Ca$_6$RhCu$_2$ (space group P2$_1$/c, No. 14)
functional: ML-r²SCAN
imaginary dielectric function ε$_2$ (interband only) at 0.5 eV: 75

NiIrCuSi (space group Pmmm, No. 47)
functional: ML-r²SCAN
imaginary dielectric function ε$_2$ (interband only) at 0.5 eV: 42.0

YSrAuGe$_3$ (space group P-6m2, No. 187)
functional: ML-r²SCAN
imaginary dielectric function ε$_2$ (interband only) at 0.5 eV: 26.7

ScPt$_2$Ga (space group Cmcm, No. 63)
functional: ML-r²SCAN
imaginary dielectric function ε$_2$ (interband only) at 0.5 eV: 39.5

Zr$_2$VPd$_9$ (space group P-43n, No. 218)
functional: ML-r²SCAN
imaginary dielectric function ε$_2$ (interband only) at 0.5 eV: 19.3

YLu$_3$Cu$_4$B$_8$ (space group I4$_1$/a, No. 88)
functional: ML-r²SCAN
imaginary dielectric function ε$_2$ (interband only) at 0.5 eV: 55

Ta$_2$MoHg (space group P4/nmm, No. 129)
functional: ML-r²SCAN
imaginary dielectric function ε$_2$ (interband only) at 0.5 eV: 56

La$_2$SnGe$_2$ (space group P4/mbm, No. 127)
functional: ML-r²SCAN
imaginary dielectric function ε$_2$ (interband only) at 0.5 eV: 51

Y5Ga2Sn2 (space group Cmce)
functional: ML-r²SCAN
imaginary dielectric function ε$_2$ (interband only) at 0.5 eV: 47

AlGaCu4Au6 (space group Cmmm)
functional: ML-r²SCAN
imaginary dielectric function ε$_2$ (interband only) at 0.5 eV: 87

LaSn$_2$Bi$_2$ (space group Cmcm, No. 63)
functional: ML-r2SCAN+rVV10
imaginary dielectric function ε$_2$ (interband only) at 0.5 eV: 113

Sr$_2$Ag$_4$Zn$_3$Al (space group P-4m2, No. 115)
functional: ML-r²SCAN
imaginary dielectric function ε$_2$ (interband only) at 0.5 eV: 101

Mg$_2$Zr$_5$In$_2$Cu (space group P2$_1$, No. 4)
functional: ML-r²SCAN
imaginary dielectric function ε$_2$ (interband only) at 0.5 eV: 67

Dy$_5$Mg$_2$Ta$_2$NbBi (space group Amm2, No. 38)
functional: ML-r²SCAN
imaginary dielectric function ε$_2$ (interband only) at 0.5 eV: 64

Y5RhS4 (space group I4/mmm)
functional: ML-r2SCAN+rVV10
imaginary dielectric function ε$_2$ (interband only) at 0.5 eV: 57

Pd$_6$Au$_2$Ni (space group P4$_2$/mnm, No. 136)
functional: ML-r²SCAN
imaginary dielectric function ε$_2$ (interband only) at 0.5 eV: 93

Y$_2$Ru$_5$PdGe$_2$ (space group P4/mbm, No. 127)
functional: ML-r²SCAN
imaginary dielectric function ε$_2$ (interband only) at 0.5 eV: 69

Sc$_6$Rh$_5$Ge (space group Immm, No. 71)
functional: ML-r²SCAN
imaginary dielectric function ε$_2$ (interband only) at 0.5 eV: 107

Ga8Ni2BiPPt10 (space group I4/mmm)
functional: ML-r²SCAN
imaginary dielectric function ε$_2$ (interband only) at 0.5 eV: 76

ScZn$_4$ (space group I4/mmm, No. 139)
functional: ML-r²SCAN
imaginary dielectric function ε$_2$ (interband only) at 0.5 eV: 53

SrCaGa$_5$Mo$_4$ (space group Pmm2, No. 25)
functional: ML-r²SCAN
imaginary dielectric function ε$_2$ (interband only) at 0.5 eV: 37.9

Ti$_4$GaSi$_4$ (space group P3$_2$12, No. 153)
functional: ML-r²SCAN
imaginary dielectric function ε$_2$ (interband only) at 0.5 eV: 57

Sc6Ru5Ir (space group Immm)
functional: ML-r²SCAN
imaginary dielectric function ε$_2$ (interband only) at 0.5 eV: 32.0

ordered Pd$_3$Sb$_{0.5}$P$_{0.5}$ (space group Amm2, No. 38)
functional: ML-r²SCAN
imaginary dielectric function ε$_2$ (interband only) at 0.5 eV: 63

Y$_6$Fe$_6$Co$_2$Sn$_9$Au$_3$ (space group P3m1, No. 156)
functional: ML-r²SCAN
imaginary dielectric function ε$_2$ (interband only) at 0.5 eV: 49

CdCuSi (space group P-6m2, No. 187)
functional: ML-r²SCAN
imaginary dielectric function ε$_2$ (interband only) at 0.5 eV: 24.3

Pu$_2$Hf$_3$Mn$_{24}$Al$_{15}$ (space group Cm, No. 8)
functional: ML-r²SCAN
imaginary dielectric function ε$_2$ (interband only) at 0.5 eV: 75

Ba$_2$LaTi$_3$O$_9$ (space group Cmmm, No. 65)
functional: ML-r2SCAN+U
imaginary dielectric function ε$_2$ (interband only) at 0.5 eV: 1.18

Sr$_3$Pd$_4$Al$_4$ (space group I-43m, No. 217)
functional: ML-r²SCAN
imaginary dielectric function ε$_2$ (interband only) at 0.5 eV: 82

Zr$_3$YNi$_4$ (space group P222, No. 16)
functional: ML-r²SCAN
imaginary dielectric function ε$_2$ (interband only) at 0.5 eV: 81

Ta$_8$CoSi$_3$ (space group Cmme, No. 67)
functional: ML-r²SCAN
imaginary dielectric function ε$_2$ (interband only) at 0.5 eV: 77

NiGePd (space group I4mm, No. 107)
functional: ML-r²SCAN
imaginary dielectric function ε$_2$ (interband only) at 0.5 eV: 30.9